Estimates from a network trained on simulations for known or invented materials (not first-principles results):

With ML-r²SCAN+rVV10 with HSE06 band edges, we obtain for orthorhombic ScSi (111) deposited on orthorhombic BaTiO3 (010) (remark: this method failed a lab check) an electron barrier of 0.12 eV.
With ML-r2SCAN, we obtain for Al6Ba5O14 (space group Cmc21) a bulk modulus of 89 GPa.
With ML-r²SCAN+rVV10, we obtain for Ni11Al2Se4 (space group P4mm) a plasma frequency of 2.39 eV.
With ML-r2SCAN, we obtain for Ti2GePd2Pt (space group P63/mmc) a plasma frequency of 2.85 eV.
Calculations on Ti78Ta15Y7 metallic glass with ML-r2SCAN (remark: a learned potential made the glass) yield a formation energy of 0.17 eV/atom.
With ML-r²SCAN+rVV10, we obtain for Mo(110) on Pt2Si(100) (ThH2 structure) (remark: this method failed a lab check) a work of separation of 4.23 J/m².
With ML-r²SCAN+rVV10, we obtain for amorphous 62.8SnO2-25.5HfO2-6.4In2O3-5.3ZrO2 (mol%) (remark: a learned potential made the glass) a density of 7.24 g/cm³.
Calculations on Eu2Cu6P5 (space group I4/mmm) with ML-r2SCAN yield a bulk modulus of 105 GPa.
With ML-r²SCAN+rVV10 with HSE06 band edges, we obtain for antiperovskite Ti3InN (111) deposited on trigonal Si3N4 (10-10) (remark: this method failed a lab check) an electron barrier of 3.77 eV.
Calculations on GdCsF4 (space group P21/m) with ML-r2SCAN yield a shear modulus of 17.6 GPa.
With ML-r²SCAN+rVV10, we obtain for a-Zn37Sn2Te36Se25 (remark: a learned potential made the glass) a Young's modulus of 30.9 GPa.
With ML-r2SCAN, we obtain for amorphous 65.1SiO2-10.5Ta2O5-18.6CaO-5.8Al2O3 (mol%) (remark: a learned potential made the glass) a static dielectric constant of 7.23.
With an ML model of the bands' velocities (r²SCAN, with PBEsol's spin-orbit correction), we obtain for MnAl (manganese aluminum) (space group Pm-3m) a plasma energy in r2SCAN of 5.37 eV.
With ML-r2SCAN, we obtain for Al7Li2O2N6F (space group I-4m2) (calculated at 300 K) an isotopically pure lattice thermal conductivity of 43 W/(m K).
Calculations on orthorhombic Sb2S3 (100)/TiO2 (112) [I41/amd], fit 2 with ML-r²SCAN+rVV10 with HSE06 band edges yield a valence offset (film less substrate) of 2.36 eV.
Calculations on Sr2Ir3OsAu (space group P-31m) with ML-r²SCAN+rVV10 yield a bulk modulus of 139 GPa.